Estimated by a model fitted to DFT

ML-r2SCAN+rVV10 predicts that AlGaN₂(100) (Pmc2₁) [wurtzite (11-20)] covered by YRh₂(110) (Fd3̄m) (remark: this method failed a lab check: work of separation) has a work of separation W_sep of 2.4 J/m².
ML-r2SCAN+rVV10 predicts that Al₂TiO₅(010) (Cmcm) covered by Nb₅Se₄(100) (I4/m) (remark: this method failed a lab check: work of separation) has a work of separation W_sep of 0.9 J/m².
ML-r2SCAN+rVV10 predicts that YB₂(101̄1) (P6/mmm) covered by CrB(111) (Cmcm) has a work of separation W_sep of 3.2 J/m².
ML-r2SCAN+rVV10 predicts that Rb₂Se₃(010) (Cmc2₁) covered by Al(100) (Fm3̄m) (remark: this method failed a lab check: work of separation) has a work of separation W_sep of 0.4 J/m².
ML-r2SCAN+rVV10 gives Cmc21 Ag2GeS3(100) on Pca21 HfO2(110) a work of separation W_sep of 0.7 J/m².
ML-r2SCAN+rVV10 gives ZrNi₃(101̄0) (P6₃/mmc) covered by Cr₂AlC(0001) (P6₃/mmc) a work of separation W_sep of 5.1 J/m².
ML-r2SCAN+rVV10 predicts that Ir₂P(110) (Fm3̄m) covered by Cr₅B₃(101) (I4/mcm) has a work of separation W_sep of 4.6 J/m².
ML-r2SCAN+rVV10 gives CdSe(110) (F4̄3m) covered by In(001) (I4/mmm) (remark: this method failed a lab check: work of separation) a work of separation W_sep of 0.5 J/m².
ML-r2SCAN+rVV10 gives Im-3m Na(110) on P63/mmc MgMoN2(0001) (remark: this method failed a lab check: work of separation) a work of separation W_sep of 1.2 J/m².
ML-r2SCAN+rVV10 gives Pm-3m TmTl(110) on P2/c ScTaO4(110) (remark: this method failed a lab check: work of separation) a work of separation W_sep of 1.8 J/m².
ML-r2SCAN+rVV10 gives Ir(100) (Fm3̄m) covered by Hf₂S(101̄0) (P6₃/mmc) a work of separation W_sep of 4.5 J/m².
ML-r2SCAN+rVV10 predicts that the baryte-structured BaSO₄(100)/Ce(111) interface (remark: this method failed a lab check: a work of adhesion's change between two substrates) has a work of separation W_sep of 1 J/m².
ML-r2SCAN+rVV10 gives Hf₂N₂S(011̄1) (P3̄m1) covered by WS₂(0001) (P6₃/mmc) a work of separation W_sep of 0.4 J/m².
ML-r2SCAN+rVV10 predicts that Pnma HfSi(001) on P6/mmm YbSi2(10-11) has a work of separation W_sep of 1.9 J/m².
ML-r2SCAN+rVV10 predicts that Pd(001) on IrO2(101) (rutile structure) (remark: this method has passed no lab check, and failed one on pairs that react) has a work of separation W_sep of 2.5 J/m².
ML-r2SCAN+rVV10 predicts that ZrW₂(110) (Fd3̄m) covered by ThNi₂(101̄0) (P6/mmm) has a work of separation W_sep of 5.3 J/m².
ML-r2SCAN+rVV10 predicts that P63/mmc LiNbO2(0001) on Cmcm Ca3VN3(010) has a work of separation W_sep of 1.5 J/m².
ML-r2SCAN+rVV10 predicts that RbBr(110) (Fm3̄m) covered by W₅Si₃(110) (I4/mcm) (remark: this method failed a lab check: work of separation) has a work of separation W_sep of 0.6 J/m².
ML-r2SCAN+rVV10 predicts that P63/mmc Ta2GaC(0001) on Fm-3m ZrB12(100) has a work of separation W_sep of 4.9 J/m².
ML-r2SCAN+rVV10 gives P63/mmc NiSb(10-10) on Fm-3m CdF2(111) (remark: this method failed a lab check: work of separation) a work of separation W_sep of 0.3 J/m².
ML-r2SCAN+rVV10 gives Nb₂B₃(010) (Cmcm) covered by Ag₃Sn(100) (Pmmn) a work of separation W_sep of 2.8 J/m².
ML-r2SCAN+rVV10 gives LuTaO₄(010) (P2/c) covered by Fe(110) (Im3̄m) (remark: this method failed a lab check: work of separation) a work of separation W_sep of 1.1 J/m².
ML-r2SCAN+rVV10 gives K₂S(111) (Fm3̄m) covered by CdTe(111)B (F4̄3m) a work of separation W_sep of 0.7 J/m².
ML-r2SCAN+rVV10 gives P21/m TaSe3(10-2) on F-43m BeTe(110) (remark: this method failed a lab check: work of separation) a work of separation W_sep of 0.2 J/m².
ML-r2SCAN+rVV10 gives Ge(111) (Fd3̄m) covered by Nb₃B₄(101) (Immm) (remark: this method failed a lab check: work of separation) a work of separation W_sep of 2.9 J/m².
ML-r2SCAN+rVV10 gives CdTe(111)B (F4̄3m) covered by Ca₂Ge(001) (Pnma) a work of separation W_sep of 1.2 J/m².
ML-r2SCAN+rVV10 predicts that P-6m2 TaN(10-11) on P63/mmc Nb4AlC3(0001) has a work of separation W_sep of 4.6 J/m².
ML-r2SCAN+rVV10 predicts that NbSi₂(101̄0) (P6₂22) covered by Co(0001) (P6₃/mmc) has a work of separation W_sep of 4.1 J/m².
ML-r2SCAN+rVV10 gives Ta₅Ge₃(110) (I4/mcm) covered by Sr₃SnO(110) (Pm3̄m) a work of separation W_sep of 1.6 J/m².
ML-r2SCAN+rVV10 gives P63/mmc Er(0001) on Fm-3m Al(111) a work of separation W_sep of 2.6 J/m².
ML-r2SCAN+rVV10 predicts that OsP₂(010) (Pnnm) covered by MgB₂(0001) (P6/mmm) (remark: this method failed a lab check: work of separation) has a work of separation W_sep of 3.5 J/m².
ML-r2SCAN+rVV10 gives F-43m GaSb(110) on P-43m Cu3VS4(110) a work of separation W_sep of 0.7 J/m².